A fitted model's guesses for possibly hypothetical materials (not first-principles results):

Within ML-r2SCAN, N₂₀Sr₃Th₁₃W₂ in Pmmn, no. 59 is found to have an incompressibility of 161 GPa. The neutral v_Co defect in CoPd in Cmcm, no. 63 (in the cobalt-rich limit) was studied in ML-r2SCAN, where its energy of formation equals 1.24 eV. Within ML-r2SCAN+rVV10, C₂₆H₃₆MnN₂O₁₄ in P1̄, no. 2 is found to have a hole effective mass of 25.9 m0. C21H15F2NO in P21 was studied in ML-r2SCAN+rVV10, where its hole effective mass equals 9.9 m0. The neutral v_Sr defect in strontium stannate in Pnma, no. 62 (in the strontium-rich limit) was studied in ML-r2SCAN, where its energy of formation equals 10.38 eV. C₅Hf₄Th in R3̄m, no. 166 was studied in ML-PBEsol, where its shear modulus G equals 154 GPa. Within ML-r2SCAN+rVV10, a-HfO₂-SnO₂-Ga₂O₃ (molar ratio 73.6:22.8:3.6) (remark: a learned potential made the glass) is found to have a formation energy E_f of -3.16 eV per atom. a (110)-oriented AlCuPt₂Sr surface in I4̄m2, no. 119 was studied in ML-r2SCAN, where its work function equals 3.55 eV. Hf₂O₅Sr in Cmcm, no. 63 was studied in ML-r2SCAN+U and PBEsol+U, where its electronic part of the relative permittivity (ε_el) equals 3.79. a (101̄0)-oriented GaMg₆Si₂ surface in P3̄m1, no. 164 was studied in ML-r2SCAN, where its surface formation energy equals 0.76 J/m2. B₃CCa₄Mn₃O₁₅ in P6₃, no. 173 was studied in ML-HSE06, where its estimated bandgap equals 3.23 eV. The (10-17) surface of NaPmS2 in R-3m was studied in ML-r2SCAN, where its surface formation energy equals 0.56 J/m2.